Rough figures, taken from calculations and perturbed at random.

The approximate r2SCAN value of the E_seg at the most stable site for Be solute in W at 800 K is about -2.80 eV.
The VBO (first layer − the second layer) that approximate HSE06 + spin-orbit coupling assigns to the In₀.₂₅Ga₀.₇₅As–In₀.₂₅Al₀.₆₈₇₅Ga₀.₀₆₂₅As heterointerface, coherently strained to (001)-oriented InP is 0.15 eV.
The work per unit area to separate the interface into two free surfaces that approximate r²SCAN+rVV10 assigns to P4/mmm TaRu(101) on I41md NbP(001) is about 3.62 J/m^2.
Question: For cubic GaSb(110) on a tetragonal CdGeAs₂(101) substrate, what is the VBO (film − the substrate) in approximate r²SCAN+rVV10 with HSE06 band edges? Answer: 0.18 eV.
With the approximate HSE06 functional, the metastable E_CBM - E(+/0) for P-site N next to a P antisite on the In site in zincblende indium(III) phosphide works out to about 0.8 eV.
System: Fe₃W in contact with a-Al₂O₃ (remark: a learned potential made the glass); functional: approximate r2SCAN; unrelaxed Wad: 1.65 J/m^2.
The approximate r2SCAN value of the segregation energy normalised per defect for the Cu Σ3(111) grain boundary (structure 2, 6-fold supercell) with C at interstitial site 1 is about -0.42 eV.
Approximate HSE06 E(0/2−) - E_VBM for Cd-site Ag next to Cd-site Na in cubic cadmium(II) telluride: 0.9 eV.
Going by approximate HSE06, the interfacial segregation energy relative to bulk In₀.₂₅Ga₀.₇₅N for Al substituting for Ga or In at the In₀.₂₅Ga₀.₇₅N/GaN(0001) interface (2.85×10¹⁴ atoms/cm²) should be about 0.03 eV.
